Note: every value here is a machine-learned estimate of the named method's result; none was calculated or measured. Some random noise has been added.

Based on ML-predicted r2SCAN+rVV10, the film-substrate work of separation (including relaxation, with the impurity remaining on the surface where it is more stable) for CaF2(111) (fluorite type) coated with Ta(110), with Cl impurities at 7.9e14 cm⁻² at the boundary (remark: this method failed a lab check: a work of adhesion's change between two substrates) is estimated at 0.3 J/m^2.
The table lists the ML-predicted r²SCAN work of adhesion (energy per area to part the interface into relaxed surfaces, leaving the impurity where the energy is lower) for the Ag(111)/N-terminated Ta2N(-12-11) (ε-Fe2N type) junction incorporating O at a dose of 5.9e14 cm^-2 (remark: not checked against measurements) as 0.9 J/m^2.
At the ML-predicted r²SCAN level, the impurity-modified work of separation for the Ir(001)/Ta2O5(110) (B-type pentoxide type) interface with 1.2e15 atoms/cm² of Ti (remark: not checked against measurements) is 2.4 J/m^2.
With exchange and correlation described by ML-predicted r²SCAN, the interfacial work of separation for the Ru(0001)/NbC(001) (rock salt type) interface after the addition of a sheet density of 1.0e15 O atoms per cm² (remark: not checked against measurements) is 0.9 J/m^2.
The ML-predicted r²SCAN work of separation (relaxed, with the impurity staying on whichever surface gives the lower energy) for an overlayer of Mo(110) on BaO-terminated BaTiO3(001) (cubic perovskite type) with 7.9e14 Mg atoms per square centimetre at the buried interface (remark: not checked against measurements) is 0.78 J/m^2.
Method: ML-predicted r²SCAN; property: relaxed film-substrate work of separation; structure: Bi(0001) bonded to WO3(-101) (monoclinic tungsten trioxide type) with S impurities at 2.6e14 cm⁻² in between (remark: not checked against measurements); value: 0.2 J/m^2.
This section concerns Cu(111) in contact with B2O3(01-11) (trigonal boria type) across an interface containing 5.1 atoms of Si per square nanometre (remark: this method failed a lab check: a work of adhesion's change between two substrates), whose work of adhesion (energy per area to part the interface into relaxed surfaces, leaving the impurity where the energy is lower) in ML-predicted r2SCAN+rVV10 is 0.25 J/m^2.
Within ML-predicted r²SCAN, the work of separation (relaxed separated slabs minus the joined interface, per unit area, with the impurity on its preferred side) for a layer of RuAl(110) on a substrate of Mo2C(111) (ζ-Fe2N type) with 8.8e14 C atoms per square centimetre sandwiched between them (remark: not checked against measurements) comes to 3.48 J/m^2.
